At the ML-r2SCAN+rVV10 with HSE06 band edges level, Al3Sc (111) on top of X1 oxyorthosilicate-type La2SiO5 (−101) shows an electron barrier of 2.14 eV.
At the ML-r2SCAN+rVV10 level, Th2RuBrN5F3 in R-3m shows a shear modulus of 21.3 GPa.